## Au2Ag (No. 164), (0001)-oriented surface
ML-BEEF-vdW, on RPBE's structures results
adsorption energy ΔE_H calculated with the BEEF-vdW functional: 0.38 eV

## Rb2Se5 (No. 19), (001)-oriented surface
ML-r2SCAN+rVV10 results
ionization potential (IP): 4.28 eV

## V8Cu2MgSi (No. 115)
ML-r2SCAN meta-GGA results
formation energy per atom: -0.04 eV per atom

## AgTi4S8 (F-43m)
ML-r2SCAN meta-GGA results
ħω_p: 1.78 eV

## InxGa1−xAs (x = 0.3125)/InxAl1−xAs (x = 0.0625) on a (001) In0.625Ga0.375As0.4375P0.5625 substrate
ML-HSE06 with spin–orbit coupling results
remark: this method failed a lab check
valence band lineup (In0.3125Ga0.6875As measured from In0.0625Al0.9375As): 0.45 eV

## Nb2MgO6 (No. 21)
ML-r2SCAN meta-GGA results
electronic dielectric permittivity ε_el (r2SCAN meta-GGA): 4.64

## CuErSb (No. 186), (11-24)-oriented surface
ML-r2SCAN meta-GGA results
E_surf: 1.12 J/m²

## Nb4C3Cl2 (No. 164)
ML-r2SCAN+rVV10 results
elastic shear modulus: 44.2 GPa

## amorphous Si83Y17 oxide
ML-r2SCAN meta-GGA results
remark: a learned potential made the glass
ΔE_form: -3.05 eV per atom

## P (No. 64), dilute Ni dopant
ML-r2SCAN+rVV10 results
ΔH_sol (elemental solute reference): 0.77 eV

## PbPt6O8 (Pm-3)
ML-r2SCAN meta-GGA results
ħω_p: 2.23 eV

## (B2O3)0.449(SiO2)0.348(ZnO)0.203 glass
ML-r2SCAN with HSE06's shift results
remark: a learned potential made the glass; this method failed a lab check
predicted E_g (Tauc): 6.17 eV

## Ir7TiNa16O24 (No. 65)
ML-HSE06 hybrid DFT results
predicted band-gap energy: 0.79 eV

## (La2O3)0.429(SiO2)0.386(TiO2)0.186 glass
ML-r2SCAN meta-GGA results
remark: a learned potential made the glass
ΔE_form: -3.46 eV per atom

## amorphous W39Si36Hf20Ti5 oxide
ML-r2SCAN with HSE06's shift results
remark: a learned potential made the glass; this method failed a lab check
predicted E_g (Tauc): 4.31 eV

## InxAl1−xSb (x = 0.8125)/InxAl1−xSb (x = 0.1875) on a (110) InSb substrate
ML-HSE06 with spin–orbit coupling results
remark: this method failed a lab check
valence band lineup (In0.8125Al0.1875Sb measured from In0.1875Al0.8125Sb): 0.11 eV

## ZnSe0.4375Te0.5625/AlSb on GaAs(110)
ML-HSE06 with spin–orbit coupling results
remark: this method failed a lab check
valence band lineup (ZnSe0.4375Te0.5625 measured from AlSb): -0.95 eV

## In3GaAl8P12 (P1), C on Ga's site, in the growth that favours it most
ML-r2SCAN with HSE06 band edges results
remark: further charges may be stable
formation energy with the Fermi level at midgap: 2.90 eV

## olivine-type Mg2SiSe4
ML-r2SCAN meta-GGA results
lattice contribution to the thermal conductivity at room temperature (directional average, single isotope per element, r2SCAN + BTE): 2.92 W/m-K

## V4ErNaO12 (No. 62)
ML-r2SCAN meta-GGA results
average electron effective mass: 5.9 m₀

## monolayer SnSe2 on Rh(110)
ML-r2SCAN+rVV10 with HSE06 band edges results
remark: this method failed a lab check
Schottky barrier Φ_n: 0.26 eV

## Nb5Ga (Cmmm)
ML-r2SCAN meta-GGA results
ħω_p: 4.40 eV

## Cd2SrGe2 (No. 139), (101)-oriented surface
ML-RPBE results
N adsorption energy (RPBE): 0.78 eV

## CrTh2N3 (Immm)
ML-r2SCAN, quasi-harmonic to first order results
r2SCAN-calculated average linear thermal expansivity at room temperature: 6.8 10⁻⁶/K